Machine-learning estimates for materials that may not exist (not calculations).

Calculations on bismuth on the sulfur site in rhombohedral RbBiS2 (No. 166) with ML-r2SCAN+rVV10 with HSE06 band edges (remark: further charges may be stable) yield a transition level ε(+/0) measured from the VBM of 1.01 eV.
With ML-HSE06, we obtain for substitutional oxygen on the nitrogen site in monoclinic Na2B5C2N3 (No. 5) (remark: further charges may be stable) a transition level ε(+/0) measured from the VBM of 1.92 eV.
With ML-HSE06, we obtain for substitutional sulfur on the germanium site in monoclinic ordered GeTe0.5Se0.5 (No. 6) (remark: further charges may be stable) a transition level ε(+/0) measured from the VBM of 0.01 eV.
With ML-r2SCAN with HSE06 band edges, we obtain for Pd on N's site in Li2CN2 (I4/mmm) (remark: further charges may be stable) a transition level ε(+/0) measured from the VBM of 1.63 eV.
Calculations on substitutional nitrogen on the oxygen site in triclinic Ag2VO2(AsO4) (No. 2) with ML-DD-RSH-CAM (remark: further charges may be stable) yield a transition level ε(+/0) measured from the VBM of 1.09 eV.
Calculations on cadmium on the silver site in tetragonal Ag2CdSiTe4 (No. 121) with ML-r2SCAN+rVV10 with HSE06 band edges (remark: further charges may be stable) yield a transition level ε(+/0) measured from the VBM of 1.10 eV.
With ML-HSE06, we obtain for substitutional fluorine on the sulfur site in monoclinic Sr2As2S6 (No. 14) (remark: further charges may be stable) a transition level ε(+/0) measured from the VBM of 1.43 eV.
Calculations on substitutional indium on the titanium site in rhombohedral TlBaTiTaO6 (No. 160) with ML-DD-RSH-CAM (remark: further charges may be stable) yield a transition level ε(+/0) measured from the VBM of 0.51 eV.
With ML-HSE06, we obtain for substitutional arsenic on the sulfur site in trigonal KPrMgCdS4 (No. 156) (remark: further charges may be stable; 4f levels left out) a transition level ε(+/0) measured from the VBM of 0.91 eV.
Calculations on N on Se's site in Sr6SeS5 (C2/m) with ML-r2SCAN+rVV10 with HSE06 band edges (remark: further charges may be stable) yield a transition level ε(+/0) measured from the VBM of 0.68 eV.
Calculations on substitutional lanthanum on the zinc site in cubic ordered ZnSe0.75S0.25 (No. 215) with ML-HSE06 (remark: further charges may be stable) yield a transition level ε(+/0) measured from the VBM of 2.60 eV.
Calculations on a hydrogen interstitial in orthorhombic BaZr4O9 (No. 59) with ML-r2SCAN with HSE06 band edges (remark: further charges may be stable) yield a transition level ε(+/0) measured from the VBM of 4.09 eV.
Calculations on substitutional potassium on the barium site in monoclinic BaGa2Ge2O8 (No. 14) with ML-DD-RSH-CAM (remark: further charges may be stable) yield a transition level ε(+/0) measured from the VBM of 1.30 eV.
Calculations on a vacant phosphorus site in monoclinic ordered MgGeAs1.5P0.5 (No. 5) with ML-HSE06 (remark: further charges may be stable) yield a transition level ε(+/0) measured from the VBM of 0.51 eV.
With ML-HSE06, we obtain for substitutional aluminum on the magnesium site in orthorhombic MgCd2Se2S (No. 36) (remark: further charges may be stable) a transition level ε(+/0) measured from the VBM of 2.46 eV.
Calculations on Re on Mo's site in MoO3 (P21/m) with ML-r2SCAN+rVV10 with HSE06 band edges (remark: further charges may be stable) yield a transition level ε(+/0) measured from the VBM of 2.20 eV.